Rough figures, taken from calculations and perturbed at random.

Approximate HSE06 + SOC | an Al₀.₈₇₅Ga₀.₁₂₅As/Al₀.₃₇₅Ga₀.₆₂₅As heterostructure (substrate: GaAs(001)) | conduction band offset ΔE_c (positive if lower in Al₀.₈₇₅Ga₀.₁₂₅As) | 0.07 eV
If you need the metastable E_c − ε(1+/0) for a Cu–Sn defect pair (Cuᵢ–Sn_Hf) in monoclinic hafnia, approximate HSE06 gives 0.9 eV.
Within approximate r2SCAN with hybrid band edges, the valence band offset (VBO, barrier for holes) for the GaN/Sc₀.₇Er₀.₃O₁.₅ interface (remark: a learned potential made the glass; 4f levels left out) comes to 0.73 eV.
For a H–H defect pair (Hᵢ–Hᵢ) in cubic yttria (Ia3̄), the metastable ε(0/1-) − E_v at the approximate HSE06 level of theory is 5.3 eV.
